# Machine-learning estimates for known or invented materials (not simulated directly)

Pbam PbZrO3(001) on Ia-3 Sc2O3(100); ML-r²SCAN+rVV10 with HSE06 band edges; valence offset (film less substrate) 1.02 eV
amorphous Al73Ta21As6 oxide; an ML model of a learned potential; density 4.34 g/cm³
Sr₃YIn₄ [#123]; ML-r²SCAN; shear modulus 21.0 GPa
Li2Ni4O5 [P63mc]; ML-r²SCAN+U+rVV10; bulk modulus 166 GPa